Surrogate-model predictions

Q: What does ML-predicted HSE06 give for a complex of Pd occupying one Si site and F at an interstitial site at nearest-neighbour separation in 4H-SiC (P63mc)?
A: The binding energy (positive if they attract) (Pd_Si(0) + F_i(-1) → Pd_Si–F_i(-1)) is 0.73 eV.

Q: What does estimated HSE06 give for the first-neighbour pair formed by a single In atom replacing Hf and one P atom in place of a host O atom in monoclinic HfO2?
A: The pair binding energy at total charge +4 is 1.91 eV.